Surrogate-model predictions

According to estimated HSE06, a complex of Be in place of one Zn atom and Cu at a Zn site in wurtzite ZnO (remark: shallow levels aren't counted) has a (+1/0) level measured from the valence band maximum of 0.2 eV. According to surrogate HSE06, Y on the Ga sublattice with In on the Ga sublattice as its nearest neighbour in wurtzite GaN has a binding energy at E_F = the conduction band's bottom of -0.05 eV.